Surrogate-model predictions

{"formula": "B-terminated VB2 (0001) covered by Zr (0001)", "xc": "ML-predicted r2SCAN+rVV10", "remark": "this method has passed no lab check, and failed one on pairs that react", "ideal work of separation (W_sep) [J m-2]": 5.92}
{"formula": "α-MoGe2 (100) on a cubic LuPd (100) substrate", "xc": "ML-predicted r2SCAN+rVV10", "separation work [J m-2]": 3.55}
{"formula": "Cmcm Zr3AlN(001) on Pm-3m VTc(110)", "xc": "ML-predicted r2SCAN+rVV10", "separation work [J m-2]": 4.07}
{"formula": "tetragonal InGaSb2 (100) [zincblende (110)] on a cubic La2Hf2O7 (110) substrate", "xc": "ML-predicted r2SCAN+rVV10", "separation work [J m-2]": 0.49}
{"formula": "rhombohedral MoB2 (10-14) on a tetragonal WSi2 (110) substrate", "xc": "ML-predicted r2SCAN+rVV10", "separation work [J m-2]": 3.35}
{"formula": "CsCl-type YbPd (110) on a cubic ZnSe (100) substrate", "xc": "ML-predicted r2SCAN+rVV10", "remark": "this method failed a lab check: work of separation", "separation work [J m-2]": 1.59}
{"formula": "tetragonal WO3 (001) on a monoclinic AlGa3N4 (010) [wurtzite (11-20)] substrate", "xc": "ML-predicted r2SCAN+rVV10", "separation work [J m-2]": 0.96}
{"formula": "tetragonal TiH2 (101) on a cubic FeCo (110) substrate", "xc": "ML-predicted r2SCAN+rVV10", "separation work [J m-2]": 3.45}
{"formula": "hexagonal Hf2S (0001) on a cubic BaF2 (111) substrate", "xc": "ML-predicted r2SCAN+rVV10", "remark": "this method failed a lab check: work of separation", "separation work [J m-2]": 0.98}
{"formula": "perovskite Ti3AlC (100) on a hexagonal Na3P (0001) substrate", "xc": "ML-predicted r2SCAN+rVV10", "remark": "this method failed a lab check: work of separation", "separation work [J m-2]": 0.88}
{"formula": "tetragonal LuPO4 (100) on an orthorhombic Ag2GeS3 (010) substrate", "xc": "ML-predicted r2SCAN+rVV10", "separation work [J m-2]": 0.34}
{"formula": "tetragonal Zr2Ni (110) on a bcc Nb (111) substrate", "xc": "ML-predicted r2SCAN+rVV10", "separation work [J m-2]": 3.75}
{"formula": "hexagonal NbAu2 (10-11) on a cubic ZrB12 (100) substrate", "xc": "ML-predicted r2SCAN+rVV10", "separation work [J m-2]": 3.07}
{"formula": "Fd-3m LaNi2(110) on R-3m RbSmSe2(10-14)", "xc": "ML-predicted r2SCAN+rVV10", "remark": "this method failed a lab check: work of separation", "separation work [J m-2]": 1.12}
{"formula": "Nb-terminated NbB2 (0001) covered by Al (001)", "xc": "ML-predicted r2SCAN+rVV10", "remark": "this method has passed no lab check, and failed one on pairs that react", "ideal work of separation (W_sep) [J m-2]": 4.4}
{"formula": "B2 TbMg (110) on an orthorhombic MgGeN2 (100) substrate", "xc": "ML-predicted r2SCAN+rVV10", "remark": "this method failed a lab check: work of separation", "separation work [J m-2]": 2.34}